amorphous Ge27Rh8Se65; an ML model of a learned potential; density 4.1 g/cm³
glassy Si13Se10S77 (at.%); an ML model of a learned potential; density 2.0 g/cm³
amorphous Ga56La44 oxynitride with 9% N; an ML model of a learned potential; density 5.2 g/cm³
glassy Si0.58La0.42O1.583N0.138; an ML model of a learned potential; density 4.3 g/cm³
amorphous Sb71Ta23Mg6 oxide; an ML model of a learned potential; density 5.0 g/cm³
amorphous Ga19Sb18Se63; an ML model of a learned potential; density 4.9 g/cm³
glassy (TiO2)0.685(SiO2)0.21(Ta2O5)0.055(Sc2O3)0.05; an ML model of a learned potential; density 4.2 g/cm³
glassy Ta10As6Te71Se13 (at.%); an ML model of a learned potential; density 5.6 g/cm³